Surrogate-model predictions

surrogate HSE06 hybrid DFT gives a nickel–tin defect pair (Ni_C–Sn_Si) in 3C-SiC [F4̄3m] an E_bind (Ni_C′ + Sn_Si× ⇌ (Ni_C-Sn_Si)′, energy released on pairing) of 0.29 eV.
estimated HSE06 hybrid DFT gives a silver–strontium defect pair (Ag_Hf–Sr_Hf) in polar orthorhombic HfO₂ [Pca2₁] (remark: shallow levels aren't counted) a (-4/-3) defect level above the top of the valence band of 2.19 eV.